A machine-learned model estimated all of the following values to approximate the stated functional; they are not calculations or measurements. Some random noise has been added.

The value we adopt for the estimated HSE06 binding energy (energy cost of separating the pair) for neutral pair from neutral constituents of a nearest-neighbor Al(Ge)–Al(i) pair in zinc-blende SiGe (No. 216, chemically ordered alloy) is about 1.6 eV.
Going by estimated HSE06, the overall cluster binding energy (all species neutral, positive when more stable than the fully separated parts) for a vacancy whose nearest neighbours include two Sb and one In in diamond-cubic Ge (Fd-3m) should be 4.2 eV.
What does estimated HSE06 give for the interstitial trapping energy (energy before capture minus energy after, neutral charge states throughout) of the vacancy-centred BiV cluster in diamond-cubic Ge (Fd-3m, No. 227) after capturing interstitial titanium? about 2.4 eV.
Next is Co incorporated on the Ge sublattice adjacent to Li at an interstitial site (Co_Ge–Li_i) in zinc-blende Si0.5Ge0.5 (F-43m, #216, ordered alloy), where estimated HSE06 puts the association energy (energy released on pairing) for neutral defects at 1.78 eV.
The estimated HSE06 number for the total neutral-cluster binding energy of a vacant site bordered by one Zn and three Te in substitutional positions in diamond cubic Si (Fd-3m) is 10.50 eV.
For reference, the estimated HSE06 binding energy of the added interstitial for an interstitial niobium atom bound to a complex of one vacancy and one Al on adjoining lattice sites in diamond-cubic germanium (Fd-3m) (remark: all defects neutral) is about 2.36 eV.
Estimated pairing energy (neutral pair from neutral constituents, energy cost of separating the pair) for the indium–sodium complex (In(Si)–Na(Si)) in zinc-blende Si0.5Ge0.5 (atomically ordered alloy) (estimated HSE06): about 0.75 eV.
With exchange and correlation described by estimated HSE06, the Eb (> 0 is attractive) for neutral defects for the P_Si–F_Ge pair in zinc-blende SiGe (ordered arrangement of the alloy atoms) is 1.5 eV.
Our estimated HSE06 estimate of the sequential binding energy (energy with which the preformed neutral cluster holds one further neutral interstitial) for the dopant-decorated vacancy SiV in diamond-cubic Ge with copper at an interstitial site attached is 3.5 eV.
In the estimated HSE06 description of the niobium-chromium pair (Nb_{Ge}–Cr_{i}) in zinc blende Si0.5Ge0.5 (an ordered alloy), the pairing energy (energy cost of separating the pair) for neutral pair from neutral constituents is about 2.55 eV.
System: the complex formed by an interstitial Cu atom and a F dopant on a Si site in zinc blende Si0.5Ge0.5 (chemically ordered alloy); functional: estimated HSE06; pairing energy for neutral pair from neutral constituents (> 0 is attractive): about 2.0 eV.
The incremental binding energy (separate cluster and interstitial minus the combined complex, all neutral) obtained with estimated HSE06 for one chlorine atom in an interstitial position bound to a dopant-vacancy complex of composition Mg4V in Ge is 5.6 eV.
Note that the estimated HSE06 binding energy of the complex (> 0 is attractive) for neutral pair from neutral constituents for a substitutional As dopant neighboring a substitutional Se dopant in diamond-cubic Ge is 1.06 eV.
Within the estimated HSE06 approximation, the interstitial-to-cluster binding energy for α-Ge containing interstitial boron attached to a dopant-vacancy complex of composition Al4V (remark: all defects neutral) takes the value 4.3 eV.
